Estimated by a model fitted to DFT

| Compound | Theory | Remark | Work of separation W_sep [J/m²] |
|---|---|---|---|
| RuP2(101)/PdSe2(001) stack | ML-r²SCAN+rVV10 | - | 1.22 |
| Fe(110)/HfS3(001) stack | ML-r²SCAN+rVV10 | this method failed a lab check: work of separation | 2.22 |
| Ce(001) on top of tugarinovite-structured MoO2(100) | ML-r²SCAN+rVV10 | this method has passed no lab check, and failed one on pairs that react | 2.96 |
| I4/mmm NbPd3(001) on Pm-3n Nb3Sn(110) | ML-r²SCAN+rVV10 | - | 4.63 |
| Ga(010) on top of TiO2-terminated cubic perovskite-structured BaTiO3(001) | ML-r²SCAN+rVV10 | this method failed a lab check: a work of adhesion's change between two substrates | 1.02 |
| TaSi2(0001)/hexagonal Co(0001) stack | ML-r²SCAN+rVV10 | - | 4.53 |
| MgAg(100)/RhSi(100) stack | ML-r²SCAN+rVV10 | - | 2.52 |
| NdSb(100)/Ag(110) stack | ML-r²SCAN+rVV10 | - | 1.22 |
| V3Sb(111)/MgCl2(0001) stack | ML-r²SCAN+rVV10 | this method failed a lab check: work of separation | 0.45 |
| ZrTe(10-10)/tetragonal PbTiO3(100) stack | ML-r²SCAN+rVV10 | this method failed a lab check: work of separation | 0.38 |
| CoSi2(111)/Cr3C2(001) stack | ML-r²SCAN+rVV10 | - | 3.88 |
| Pm-3m HoTl(100) on Fm-3m Au(111) | ML-r²SCAN+rVV10 | - | 3.2 |
| Ta2GaC(0001)/InSe(0001) [P63/mmc] stack | ML-r²SCAN+rVV10 | this method failed a lab check: work of separation | 1.87 |
| BeS(100)/K2PtCl6(100) stack | ML-r²SCAN+rVV10 | - | 0.54 |
| Ga2Te5(100)/Cu2CdSiSe4(010) stack | ML-r²SCAN+rVV10 | - | 0.31 |
| BeTe(110)/monoclinic Al2O3(100) stack | ML-r²SCAN+rVV10 | - | 0.27 |
| LaRh2(100)/VNi3(001) stack | ML-r²SCAN+rVV10 | - | 3.95 |
| Ta2C(10-10)/CaGa4O7(100) stack | ML-r²SCAN+rVV10 | this method failed a lab check: work of separation | 3.26 |
| TaC(100)/Cu3PSe4(110) stack | ML-r²SCAN+rVV10 | this method failed a lab check: work of separation | 0.73 |
| Ti(0001)/BaAgP(10-10) stack | ML-r²SCAN+rVV10 | this method failed a lab check: work of separation | 1.72 |
| Ti3AlN(100)/Zr2Ni(211) stack | ML-r²SCAN+rVV10 | - | 3.43 |
| Pt(001) on top of rock salt-structured TiN(001) | ML-r²SCAN+rVV10 | this method has passed no lab check, and failed one on pairs that react | 3.08 |
| RbErO2(0001)/AgScSe2(10-10) stack | ML-r²SCAN+rVV10 | - | 0.34 |
| YAg(110)/cubic ZrO2(110) stack | ML-r²SCAN+rVV10 | this method failed a lab check: work of separation | 2.76 |
| Nb3B2(111)/tetragonal GeO2(101) stack | ML-r²SCAN+rVV10 | this method failed a lab check: work of separation | 4.21 |
| cubic CdSe(110)/MgSiAs2(001) stack | ML-r²SCAN+rVV10 | - | 0.69 |
| Ta(110) on top of CuAl2-structured Ni2B(112) | ML-r²SCAN+rVV10 | this method has passed no lab check, and failed one on pairs that react | 5.06 |
| Pnma MoGe2(101) on P42/mnm IrO2(101) | ML-r²SCAN+rVV10 | - | 2.65 |
| Fd-3m LiGa(110) on I41/amd Sn(110) | ML-r²SCAN+rVV10 | - | 1.17 |
| PtGe(011)/Sb2Te2Se(0001) stack | ML-r²SCAN+rVV10 | this method failed a lab check: work of separation | 0.42 |
| Ag2BaS2(10-11)/KLaO2(10-14) stack | ML-r²SCAN+rVV10 | - | 0.51 |
| TaN(10-10) [P-6m2]/Bi2Ru2O7(100) stack | ML-r²SCAN+rVV10 | - | 1.01 |